A fitted model's guesses for materials that may not exist (not simulated directly)

ML-DFT (r2SCAN) run on Ru₆Rh₅ (P1) finished: spin polarisation at Fermi level = 3 %
ML-DFT (r2SCAN) run on STmCo₄P₄ (P4/mmm) (remark: 4f moments left out) finished: spin polarisation at Fermi level = 28 %
ML-DFT (r2SCAN) run on Cr5WZn2 (I4/mmm) finished: spin polarisation at Fermi level = 5 %
ML-DFT (r2SCAN) run on CaCrN₃ (Cmcm) finished: spin polarisation at Fermi level = 85 %